Machine-learning estimates, not calculations

| Compound | Method | Remark | Work of separation [J m-2] |
|---|---|---|---|
| Co₂AlSi₂ (011̄1)/Al (111) | ML-predicted r2SCAN+rVV10 | - | 2.4 |
| BaAgP (101̄0)/CdTe (110) | ML-predicted r2SCAN+rVV10 | - | 0.55 |
| DyH₂ (111)/PdSi (111) | ML-predicted r2SCAN+rVV10 | - | 2.22 |
| TiO2-terminated SrTiO₃ (001) (cubic perovskite structure) covered by Ti (0001) | ML-predicted r2SCAN+rVV10 | this method failed a lab check: a work of adhesion's change between two substrates | 3.26 |
| PrCd (100)/LaCuO₃ (011̄2) | ML-predicted r2SCAN+rVV10 | - | 5.9 |
| Pnnm In4Te3(010) on Fm-3m SnTe(100) | ML-predicted r2SCAN+rVV10 | - | 0.27 |
| Ta₄AlC₃ (0001)/HgPo (110) | ML-predicted r2SCAN+rVV10 | - | 2.68 |
| hexagonal Co (0001)/PbTi₃O₇ (001) | ML-predicted r2SCAN+rVV10 | this method failed a lab check: work of separation | 1.59 |
| Fm-3m HoN(100) on Ibam Ba2ZnBi2(011) | ML-predicted r2SCAN+rVV10 | - | 0.71 |
| P63mc MgTe(10-10) on I4/mmm Ba2ZnN2(101) | ML-predicted r2SCAN+rVV10 | - | 0.59 |
| LaPb₃ (100)/CaWO₄ (101) | ML-predicted r2SCAN+rVV10 | this method failed a lab check: work of separation | 0.83 |
| TbAs (100)/TaN (101̄0) (P6̄m2) | ML-predicted r2SCAN+rVV10 | - | 1.3 |
| P63/mmc Ti3Al(10-10) on Pnma PdSi(011) | ML-predicted r2SCAN+rVV10 | - | 3.43 |
| P6/mmm HfB2(10-11) on P6222 NbSi2(0001) | ML-predicted r2SCAN+rVV10 | - | 3.64 |
| NiAl (110)/TaON (100) | ML-predicted r2SCAN+rVV10 | this method failed a lab check: work of separation | 1.35 |
| CuAl₂ (211)/Ar (111) | ML-predicted r2SCAN+rVV10 | this method failed a lab check: work of separation | 0.15 |
| SrNbO₃ (010)/In₄Se₃ (010) | ML-predicted r2SCAN+rVV10 | this method failed a lab check: work of separation | 0.72 |
| tetragonal MoO₂ (101)/ThO₂ (110) | ML-predicted r2SCAN+rVV10 | this method failed a lab check: work of separation | 1.3 |
| YIr₂ (100)/ZrSiS (001) | ML-predicted r2SCAN+rVV10 | - | 1.88 |
| AlB₂ (0001)/LaRu₂ (111) | ML-predicted r2SCAN+rVV10 | - | 3.56 |
| In (101)/RbLuO₂ (101̄4) | ML-predicted r2SCAN+rVV10 | this method failed a lab check: work of separation | 0.61 |
| hexagonal CdS (101̄0)/K₂O (110) | ML-predicted r2SCAN+rVV10 | - | 0.82 |
| CuAu (110)/Co₂Al₉ (001) | ML-predicted r2SCAN+rVV10 | - | 3.21 |
| C2/c SrAl4O7(001) on P63/mmc LiO(10-12) | ML-predicted r2SCAN+rVV10 | - | 1.15 |